Approximate values: calculated results with some random noise added.

Within the approximate DFT-HSE06 approximation, the (-2/-1) thermodynamic transition level below the conduction band edge for a B–Ga defect pair (B_Si–Ga_Si) in 4H-SiC (#186) takes the value about 2.04 eV.
For a Hf–vacancy defect pair (Hf_In–V_In) in InGaZnO4 (#10, atomically ordered alloy) (remark: Hf_In–v_In can rearrange into a lower defect), approximate DFT-HSE06 gives the (-2/-1) thermodynamic transition level below the conduction band edge as about 1.8 eV.
Note that the approximate DFT-HSE06 (-2/0) thermodynamic transition level below the conduction band edge for a H–H defect pair (H_i–H_i) in 4H-SiC (#186) is 0.30 eV.
The short answer is that the approximate DFT-HSE06 (-1/0) thermodynamic transition level below the conduction band edge for a B–vacancy defect pair (B_C–V_C) in 3C-SiC (#216) is -0.01 eV.
Here the (+2/+4) thermodynamic transition level below the conduction band edge for a C–vacancy defect pair (C_O–V_O) in α-Al2O3 (remark: C_O–v_O(+4) may not be converged) is given by approximate DFT-HSE06 as 6.22 eV.
The (0/+1) thermodynamic transition level below the conduction band edge that approximate DFT-HSE06 assigns to a C–Mo defect pair (C_O–Mo_In) in bixbyite In2O3 (#206) (remark: a level of C_O–Mo_In may be missing; at or just beyond a band edge in HSE06) is about -0.42 eV.
The approximate DFT-HSE06 result for the (+5/+7) thermodynamic transition level below the conduction band edge of a C–Zr defect pair (C_O–Zr_Al) in alpha-Al2O3 (#167) (remark: C_O–Zr_Al(+7) has rearranged away from the named sites; C_O–Zr_Al(+7) may not be converged; C_O–Zr_Al(+5) may not be converged; the host may rearrange around C_O–Zr_Al(+5); the host may rearrange around C_O–Zr_Al(+7)) is 7.54 eV.
The approximate DFT-HSE06 data give the (+1/+3) thermodynamic transition level below the conduction band edge for an Y–vacancy defect pair (Y_Sn–V_O) in α-SnO (#129) (remark: Y_Sn–v_O(+3) has rearranged away from the named sites; Y_Sn–v_O(+1) has rearranged away from the named sites) as about 0.43 eV.
Within approximate DFT-HSE06, the (0/+2) thermodynamic transition level below the conduction band edge for an Al–Sn defect pair (Al_Zn–Sn_Ga) in InGaZnO4 (#10, atomically ordered alloy) (remark: at or just beyond a band edge in HSE06) comes to -0.10 eV.
For Cl on C's site next to N on C's site in 4H-SiC (P63mc), the (+1/+2) thermodynamic transition level below the conduction band edge expected from approximate DFT-HSE06 is about 0.57 eV.
This section concerns a C–Mn defect pair (C_Ga–Mn_Ga) in wurtzite GaN (#186), whose (+2/+3) thermodynamic transition level below the conduction band edge in approximate DFT-HSE06 is 2.62 eV.
Question: For a B–vacancy defect pair (B_Be–V_Be) in wurtzite BeO (#186), what is the (-1/0) thermodynamic transition level below the conduction band edge in approximate DFT-HSE06? Answer: about 7.30 eV.
For reference, the approximate DFT-HSE06 (-1/0) thermodynamic transition level below the conduction band edge for the O vacancy in cubic Sc2O3 (#206) is 0.1 eV.
Next is an As–Si defect pair (As_Ga–Si_Ga) in zinc-blende GaAs (#216) (remark: the host may rearrange around As_Ga–Si_Ga(-1); at or just beyond a band edge in HSE06), where approximate DFT-HSE06 puts the (-1/+1) thermodynamic transition level below the conduction band edge at about -0.21 eV.
What does approximate DFT-HSE06 give for the (-2/-1) thermodynamic transition level below the conduction band edge of a C–vacancy defect pair (C_S–V_Mo) in molybdenite (MoS2) (#194) (remark: C_S–v_Mo(-2) can rearrange into a lower defect; C_S–v_Mo can rearrange into a lower defect)? about 0.29 eV.
Here the (-1/0) thermodynamic transition level below the conduction band edge for a Sc–Si defect pair (Sc_Zr–Si_Zr) in monoclinic ZrO2 (#14) is given by approximate DFT-HSE06 as 4.24 eV.
In the approximate DFT-HSE06 description of a La–Nb defect pair (La_Hf–Nb_Hf) in baddeleyite-type HfO2, the (+1/+2) thermodynamic transition level below the conduction band edge is 4.87 eV.
Property: (0/+2) thermodynamic transition level below the conduction band edge; system: N on O's site next to Y on La's site in hexagonal La2O3 (P-3m1) (remark: the host may rearrange around N_O–Y_La(+2)); approximate DFT-HSE06 value: 3.65 eV.
